Machine-learning estimates, not calculations

formula  theory  remark  result
orthorhombic Cr$_{3}$C$_{2}$(001)/zinc-blende ZnTe(100) interface  ML-r2SCAN+rVV10  this method failed a lab check: work of separation  work of interfacial separation 1.86 J/m^2
interface between La(111) and TiAl-terminated Ti$_{3}$AlC(111)  ML-r2SCAN+rVV10  this method has passed no lab check, and failed one on pairs that react  work of separation (WoS) 2.52 J/m^2
rhombohedral TlBiTe$_{2}$(0001)/orthorhombic Ag$_{2}$BaSnS$_{4}$(010) interface  ML-r2SCAN+rVV10  -  work of interfacial separation 0.3 J/m^2
hexagonal Nb$_{3}$S$_{4}$(11-20)/cubic Ge(111) interface  ML-r2SCAN+rVV10  this method failed a lab check: work of separation  work of interfacial separation 0.96 J/m^2
interface between Rh(111) and VN(110)  ML-r2SCAN+rVV10  this method has passed no lab check, and failed one on pairs that react  work of separation (WoS) 4.14 J/m^2
tetragonal Mn$_{2}$Au(001)/orthorhombic CaTiO$_{3}$(010) interface  ML-r2SCAN+rVV10  this method failed a lab check: work of separation  work of interfacial separation 1.99 J/m^2
cubic HoTe(100)/rhombohedral IrF$_{3}$(10-11) interface  ML-r2SCAN+rVV10  this method failed a lab check: work of separation  work of interfacial separation 3 J/m^2
B2 HoRh(110)/rhombohedral AlF$_{3}$(01-12) interface  ML-r2SCAN+rVV10  this method failed a lab check: work of separation  work of interfacial separation 1.04 J/m^2
bcc Ta(110)/cubic Fe(100) interface  ML-r2SCAN+rVV10  -  work of interfacial separation 5.07 J/m^2
orthorhombic CaBr$_{2}$(010)/hexagonal CdS(10-10) interface  ML-r2SCAN+rVV10  -  work of interfacial separation 0.63 J/m^2
hexagonal AlB$_{2}$(0001)/hexagonal Ta$_{5}$N$_{6}$(0001) interface  ML-r2SCAN+rVV10  -  work of interfacial separation 3.46 J/m^2
rhombohedral Ti$_{5}$Al$_{2}$C$_{3}$(0001)/orthorhombic BaCO$_{3}$(001) interface  ML-r2SCAN+rVV10  this method failed a lab check: work of separation  work of interfacial separation 0.94 J/m^2
P213 CoSi(110) on Pnma TiB(001)  ML-r2SCAN+rVV10  -  work of interfacial separation 4.44 J/m^2
Pca21 ZrO2(110) on P2/c ScNbO4(010)  ML-r2SCAN+rVV10  -  work of interfacial separation 1.87 J/m^2
hexagonal Zr$_{5}$Si$_{3}$(0001)/1T-PtTe$_{2}$(0001) interface  ML-r2SCAN+rVV10  -  work of interfacial separation 2.09 J/m^2
hexagonal Ru(10-11)/orthorhombic BaPdS$_{2}$(010) interface  ML-r2SCAN+rVV10  this method failed a lab check: work of separation  work of interfacial separation 2.13 J/m^2
hexagonal MnAs(10-10)/bcc Nb(110) interface  ML-r2SCAN+rVV10  -  work of interfacial separation 2.92 J/m^2
tetragonal Hf$_{3}$Si$_{2}$(110)/cubic SrPd$_{2}$(111) interface  ML-r2SCAN+rVV10  -  work of interfacial separation 2.84 J/m^2
interface between Pb(001) and Si-terminated CoSi(111)  ML-r2SCAN+rVV10  this method has passed no lab check, and failed one on pairs that react  work of separation (WoS) 1.89 J/m^2
tetragonal Nb$_{3}$B$_{2}$(110)/tetragonal AgInS$_{2}$(101) interface  ML-r2SCAN+rVV10  this method failed a lab check: work of separation  work of interfacial separation 3 J/m^2
rhombohedral PdCoO$_{2}$(0001)/cubic PbSe(111) interface  ML-r2SCAN+rVV10  this method failed a lab check: work of separation  work of interfacial separation 2.2 J/m^2
cubic YPt$_{3}$(100)/cubic SrZrO$_{3}$(110) interface  ML-r2SCAN+rVV10  this method failed a lab check: work of separation  work of interfacial separation 1.52 J/m^2
hexagonal Ta$_{2}$AlC(0001)/hexagonal TiB$_{2}$(10-11) interface  ML-r2SCAN+rVV10  -  work of interfacial separation 4.99 J/m^2
cubic AuZn(110)/α-Mg$_{3}$Sb$_{2}$(10-11) interface  ML-r2SCAN+rVV10  this method failed a lab check: work of separation  work of interfacial separation 1.2 J/m^2